Surrogate-model predictions for possibly hypothetical materials (not first-principles results)

ML-r²SCAN+rVV10 shifted to the HSE06 gap run on triclinic C₈H₁₆Tc₂N₂OPtS [P1̄, triclinic] finished: birefringence at long wavelengths = 0.27
ML-r²SCAN+rVV10 shifted to the HSE06 gap run on orthorhombic Sr₂ScAlTe₅ [Cmc2₁, orthorhombic] finished: birefringence at long wavelengths = 0.08